Learned estimates of DFT results for known or invented materials (not simulated directly)

ML-r²SCAN run on TiGe39C40 (space group Cm), (111) surface finished: IP = 5.25 eV
ML-r²SCAN run on YSnTaO6(021) slab (space group P2/m) finished: IP = 7.06 eV
ML-r2SCAN+U run on Sn3PbO8 (space group P63mc), (10-10) surface finished: IP = 7.43 eV
ML-r2SCAN+rVV10 run on K2MgH4 (space group P-31m), (2-1-11) surface finished: IP = 4.15 eV
ML-r2SCAN+rVV10 run on ZnSe2S5(001) slab (space group Pbcn) finished: IP = 5.64 eV
ML-r2SCAN+rVV10 run on Mg2Al2Se2S3(10-11) slab (space group P-3m1) finished: IP = 5.77 eV
ML-r2SCAN+rVV10 run on MgCdTe2(02-21) slab (space group R32) finished: IP = 5.69 eV
ML-r²SCAN run on BaNaZn3GeBrN4 (space group P-1), (100) surface finished: IP = 3.94 eV
ML-r2SCAN+U+rVV10 run on USb2S6 (space group C2/m), (40-1) surface finished: IP = 5.90 eV
ML-r²SCAN run on stannite-type Cu2CdSnTe4(001) slab finished: IP = 4.90 eV
ML-r²SCAN run on C14H12BrNO4(001) slab (space group C2) finished: IP = 5.51 eV
ML-r²SCAN run on Cd(SH)2(010) slab (space group Fdd2) finished: IP = 6.33 eV
ML-r²SCAN run on La3O4Br(110) slab (space group Cmcm) finished: IP = 5.19 eV
ML-r2SCAN+U run on ZnTi2O4 (space group Fd-3m), (100) surface finished: IP = 3.56 eV
ML-r²SCAN run on Tl4VAs3O16(11-1) slab (space group P21/c) finished: IP = 7.65 eV
ML-r²SCAN run on Rb3LiGe4(010) slab (space group Pnma) finished: IP = 2.33 eV
ML-r2SCAN+rVV10 run on Mg2CdZnTe4(100) slab (space group P-42m) finished: IP = 5.86 eV
ML-r2SCAN+U run on TiO2 (space group P21/c), (010) surface finished: IP = 8.01 eV
ML-r²SCAN run on Sr2Ac2O5(100) slab (space group Pnma) finished: IP = 3.74 eV
ML-r2SCAN+rVV10 run on K2HgCd2Te4 (space group I222), (010) surface finished: IP = 4.99 eV
ML-r²SCAN run on Sc2(CN2)3 (space group R-3c), (01-12) surface finished: IP = 6.72 eV
ML-r²SCAN run on Nd2Ti3O9(10-10) slab (space group P-3c1) (remark: 4f levels left out) finished: IP = 6.68 eV
ML-r²SCAN run on Sr2Sc2O5 (space group Immm), (112) surface finished: IP = 4.69 eV
ML-r²SCAN run on Zn2SiTe4(100) slab (space group I-4) finished: IP = 5.20 eV
ML-r²SCAN run on BaSc2S4 (space group Pnma), (201) surface finished: IP = 5.42 eV
ML-r2SCAN+rVV10 run on CsScSe(CN2) (space group P4/nmm), (001) surface finished: IP = 2.82 eV
ML-r²SCAN run on NaAgC2 (space group P4/mmm), (105) surface finished: IP = 4.83 eV
ML-r²SCAN run on SrNd2CuO5(101) slab (space group P4/mbm) (remark: 4f levels left out) finished: IP = 4.01 eV
ML-r2SCAN+rVV10 run on AgCa2InS4(001) slab (space group I-42m) finished: IP = 6.06 eV
ML-r2SCAN+rVV10 run on Y6MgSi2Se14(0001) slab (space group P3) finished: IP = 5.73 eV
ML-r²SCAN run on KGeOP(010) slab (space group Pca21) finished: IP = 3.18 eV
ML-r²SCAN run on CsSmO2(10-14) slab (space group R-3m) (remark: 4f levels left out) finished: IP = 3.39 eV